MgZn3Se4 (Pmn21) was studied in ML-r²SCAN+rVV10, where its hole mass equals 1.0 m_e.
Within ML-r²SCAN, MgCdZnAs2 (P42/nmc) is found to have a hole mass of 0.4 m_e.
Within ML-r²SCAN, ErH2 on H-terminated diamond(001) is found to have an interface energy of 1.5 J/m².
AsGaGe2S5 (Pnma, #62) was studied in ML-r²SCAN+rVV10 (remark: without LO-TO splitting), where its top optical phonon equals 413 cm-1.
Within ML-r²SCAN+rVV10, Ge–Sb–Te–Se glass (19 at.% Ge, 16 at.% Sb, 11 at.% Te and 54 at.% Se) (remark: a learned potential made the glass) is found to have a formation energy of -0.1 eV/atom.
Within ML-r²SCAN with HSE06's shift, Nb0.57Ga0.43Ox glass (remark: a learned potential made the glass; this method failed a lab check) is found to have a predicted Tauc gap of 4.4 eV.
TbYGeSiH2 (Amm2) was studied in ML-r²SCAN, where its phonon-limited resistivity at 300 K equals 27 μΩ cm.
Within ML-r²SCAN, crystalline Au3Mo on amorphous Al2O3 (remark: a learned potential made the glass; this method failed a lab check) is found to have an effective work function of 4.9 eV.
the Ag2BiCa2 (130) surface (C2/c, #15) was studied in ML-r²SCAN, where its work function equals 3.4 eV.
Within an ML model of the study of adsorption in HSE06+D4 (starting from r²SCAN's structures), the Ag4FeIn (10-13) surface (P63mc, #186) is found to have an adsorption energy of N by HSE06+D4 of 0.4 eV.
AgCr2O8Y (R-3, #148) was studied in ML-r²SCAN (remark: without LO-TO splitting), where its top optical phonon equals 968 cm-1.
Pm-3m YbHg(100) on I-4 Hg2GeSe4(001) was studied in ML-r²SCAN+rVV10 with HSE06 band edges (remark: this method failed a lab check), where its electron barrier equals 0.0 eV.
the In0.0625Ga0.9375N/In0.125Ga0.875N heterojunction on a (0001) Mg0.0625Zn0.9375O substrate was studied in ML-HSE06 + spin-orbit coupling (remark: this method failed a lab check), where its hole barrier from the first layer into the second equals -0.1 eV.
La0.52Hf0.27Nb0.21Ox glass was studied in ML-r²SCAN with HSE06's shift (remark: a learned potential made the glass; this method failed a lab check), where its predicted Tauc gap equals 4.7 eV.
Within ML-r²SCAN+U, Li2Ta3NbO11 (P-1) is found to have a bulk modulus of 130 GPa.
Within ML-r²SCAN, a neutral O vacancy (V_{O}) in Ba2IrMgO6 (R-3m, #166) (O-rich) is found to have a defect formation energy of 3.0 eV.
Within ML-r²SCAN+rVV10, double-layer TiAs (remark: this method failed a lab check) is found to have a work of separation of 0.42 J/m².
a Rh (100) contact to monolayer BiOBr was studied in ML-r²SCAN+rVV10, where its unrelaxed work of separation equals 0.8 J/m².
Within ML-r²SCAN+rVV10, the (110) surface of LiMgP4 (P42/nmc) is found to have a surface energy of 0.6 J/m2.
Within ML-DD-RSH-CAM, O on Ga's site in Ga2O3 (I4/m) (remark: further charges may be stable) is found to have a transition level above valence band (+1/0) of 2.7 eV.
Within ML-r²SCAN+U, CoMg2MnO8Si2 (C2, #5) is found to have a bulk modulus of 141 GPa.
Within ML-r²SCAN+rVV10 with HSE06 band edges, BaO2 (001)/hexagonal MoTe2 (0001) is found to have a valence offset (film less substrate) of -0.7 eV.
Mg15Si8Sr (R3m, #160) was studied in ML-r²SCAN, where its shear modulus equals 42 GPa.
Within ML-r²SCAN+rVV10 with HSE06 band edges, AgCl (100)/ZnGa2S4 (100) is found to have a valence offset (film less substrate) of 1.9 eV.
Within ML-r²SCAN+rVV10 with HSE06 band edges, a graphite contact to monolayer ZrNCl (remark: this method failed a lab check) is found to have an electron barrier of 0.2 eV.
Within ML-DD-RSH-CAM with spin-orbit coupling, Ba2Cs3NpS6 (I213, #199) is found to have a predicted band gap of 2.7 eV.
Within ML-r²SCAN+rVV10, Ga2MgS4 (I-42m, #121) (at 300 K) is found to have an isotopically pure lattice thermal conductivity of 17 W/(m K).
Within ML-HSE06, Ag2Bi3P2S13Sb3 (P21/m, #11) is found to have a predicted band gap of 1.9 eV.
Within ML-r²SCAN, BaO8Pu2Y (Cmmm, #65) is found to have a mean electron mass of 5 m_e.
Within ML-HSE06, Nb2PdS6 (C2/m) is found to have a predicted band gap of 0.0 eV.
the BCuSSe (100) surface (Cc, #9) was studied in ML-r²SCAN, where its adsorption energy of H by r2SCAN equals 0.4 eV.
Within ML-r²SCAN, P8VW3 (Cm, #8) is found to have a bulk modulus of 184 GPa.